HfZr6Mo2 (space group C2/m, monoclinic) by ML-r²SCAN -> wavelength of the reflectance dip 508 nm